Source of all values: a machine-learned model estimating the named method's output, not calculations or measurements. Some random noise has been added.

For a system consisting of the interface between Bi(0001) and Mo-ended SrMoO3(001) (cubic perovskite structure) containing a sheet density of 1.4e15 O atoms per cm² (remark: not checked against measurements), the surrogate r2SCAN relaxed work of separation (impurity left on the energetically preferred surface) is 0.8 J/m2.
For reference, the surrogate r2SCAN relaxed separation work (lower of the values for leaving the impurity on the film or on the substrate) for rhombohedral perovskite-type LaAlO3(10-14) covered first with 2/3 ML of Mg and then with W(110) (remark: not checked against measurements) is 1.3 J/m2.
For the Au(111)/IrO2(110) (rutile structure) junction incorporating 4.2 atoms of S per square nanometre (remark: not checked against measurements), the surrogate r2SCAN relaxed work of adhesion is 0.6 J/m2.
The predicted separation energy per unit area (after relaxation, impurity kept on the side that minimizes the energy) for In(101) bonded to C-ended ζ-Fe2N-type W2C(110) with N at 13.8 atoms per nm² in between (remark: not checked against measurements), using surrogate r2SCAN, is 0.7 J/m².
Result for Sb(0001) on rock salt-type NaCl(001) with Cl at 1.57 monolayer coverage trapped beneath the film (remark: this method failed a lab check: a work of adhesion's change between two substrates), surrogate r2SCAN+rVV10 level, relaxed work of separation: 0.4 J/m2.
For reference, the surrogate r2SCAN+rVV10 relaxed film-substrate work of separation for Au(111) in contact with rock salt-type TiN(110) across an interface containing 0.90 ML of Al (remark: this method has passed no lab check, and failed one on pairs that react) is 3.10 J/m2.
With surrogate r2SCAN, the relaxed separation work (lower of the values for leaving the impurity on the film or on the substrate) for the interface between TiN(001) and Zr-ended ZrB2(0001) (aluminium diboride structure) containing an amount of Cl equivalent to 1/3 ML (remark: not checked against measurements) is 0.22 J/m².
The surrogate r2SCAN+rVV10 value of the relaxed work of adhesion for Rh(111) in contact with lithium niobate-type LiTaO3(10-10) across an interface containing N at a dose of 7.1e14 cm^-2 (remark: this method failed a lab check: a work of adhesion's change between two substrates) is about 0.63 J/m².
Result for a layer of Rh(001) on a substrate of HfO2(001) (tetragonal zirconia structure) with Mn at a dose of 4.7e14 cm^-2 sandwiched between them (remark: not checked against measurements), surrogate r2SCAN level, relaxed adhesion energy (work per area to split the interface, minimized over which surface keeps the impurity): 1.2 J/m².
